Estimates for ideal, clean interfaces

estimated r2SCAN+rVV10 predicts that an Al₃Sc (111) coating on TiO2-ended cubic perovskite-type barium titanate (001) (remark: this method failed a lab check: a work of adhesion's change between two substrates) has a work of separation of 1.8 J/m².
estimated r2SCAN+rVV10 predicts that an iridium oxide (110)/palladium (100) stack has a work of separation of 2.3 J/m².
estimated r2SCAN+rVV10 gives a TiIr₃ (111)/rhombohedral lanthanum aluminate (0001) stack (remark: this method failed a lab check: work of separation) a work of separation of 1.5 J/m².
estimated r2SCAN+rVV10 predicts that Pm-3m ScPt3(100) on P63mc BeO(11-20) (remark: this method failed a lab check: work of separation) has a work of separation of 1 J/m².
estimated r2SCAN+rVV10 predicts that a Rb₂HgO₂ (101)/dysprosium chloride (001) stack has a work of separation of 0.3 J/m².
estimated r2SCAN+rVV10 gives a Zr₃Te (100)/zirconium tritelluride (001) stack a work of separation of 2.1 J/m².
estimated r2SCAN+rVV10 predicts that an aluminum antimonide (110)/ruthenium diarsenide (001) stack has a work of separation of 1.5 J/m².
estimated r2SCAN+rVV10 predicts that a tungsten diphosphide (010)/yttrium tetraboride (110) stack has a work of separation of 2.5 J/m².
estimated r2SCAN+rVV10 predicts that a ZrNi₃ (0001)/NbGa₃ (001) stack has a work of separation of 3.5 J/m².
estimated r2SCAN+rVV10 predicts that Fm-3m CoSi2(110) on P-3m1 ZrS2(0001) (remark: this method failed a lab check: work of separation) has a work of separation of 0.7 J/m².
estimated r2SCAN+rVV10 gives a ZrNi₃ (10-10)/Cu₃Al (001) stack a work of separation of 4.3 J/m².
estimated r2SCAN+rVV10 predicts that a tungsten disilicide (001)/iridium (111) stack has a work of separation of 4.9 J/m².
estimated r2SCAN+rVV10 gives an arsenic telluride (001)/iron diarsenide (010) stack a work of separation of 0.5 J/m².
estimated r2SCAN+rVV10 gives a holmium monotelluride (100)/copper germanium telluride (010) stack a work of separation of 0.8 J/m².
estimated r2SCAN+rVV10 gives a HgIn (10-14)/titanium carbide (100) stack a work of separation of 1.3 J/m².
estimated r2SCAN+rVV10 gives a Sr₃Sn₂O₇ (100)/Ca₂ZnN₂ (001) stack a work of separation of 0.8 J/m².
estimated r2SCAN+rVV10 predicts that Fm-3m Ir(100) on P-3m1 Er2O2Se(01-11) (remark: this method failed a lab check: work of separation) has a work of separation of 1.8 J/m².
estimated r2SCAN+rVV10 gives P4132 Ta3Al2C(110) on I4/mmm Pt2Si(112) a work of separation of 4.1 J/m².
estimated r2SCAN+rVV10 gives a Ti₃O (10-11)/copper cadmium tin sulfide (103) stack (remark: this method failed a lab check: work of separation) a work of separation of 3.4 J/m².
estimated r2SCAN+rVV10 gives Ag(001) on PbWO4(001) (scheelite structure) (remark: this method failed a lab check: a work of adhesion's change between two substrates) a work of separation of 0.6 J/m².
estimated r2SCAN+rVV10 gives a tantalum hemicarbide (0001)/gallium germanium telluride (0001) stack (remark: this method failed a lab check: work of separation) a work of separation of 1.3 J/m².
estimated r2SCAN+rVV10 predicts that a Nb₂B₃ (010)/cubic lanthanum aluminate (110) stack (remark: this method failed a lab check: work of separation) has a work of separation of 2.1 J/m².
estimated r2SCAN+rVV10 predicts that a palladium (111)/lanthanum yttrium oxide (110) stack (remark: this method failed a lab check: work of separation) has a work of separation of 1.3 J/m².
estimated r2SCAN+rVV10 predicts that a barium orthoplumbate (112)/zirconium disulfide (0001) stack has a work of separation of 0.3 J/m².